Surrogate-model predictions

According to estimated HSE06, the In_{Hf}-N_{i} associate in m-HfO2 (remark: shallow levels aren't counted) has a (2−/4−) thermodynamic transition level above the valence band edge of 3.92 eV.
At the surrogate HSE06 level, the Bi_{Si}-Fe_{i} associate in diamond cubic Si shows a complex binding energy for Bi_{Si} (q = 0) + Fe_{i} (q = 0) ⇌ (Bi_{Si}–Fe_{i}) (q = 0) (positive = bound) of 0.09 eV.
At the ML-HSE06 level, the complex formed by a vanadium-on-silicon substitution and an interstitial sodium atom in 3C-SiC (remark: shallow levels aren't counted) shows a (2+/+) thermodynamic transition level above the valence band edge of 0.6 eV.
At the surrogate HSE06 level, interstitial Co next to interstitial Mn in wurtzite GaN (P63mc) (remark: shallow levels aren't counted) shows a (4+/3+) thermodynamic transition level below the conduction band edge of 2.4 eV.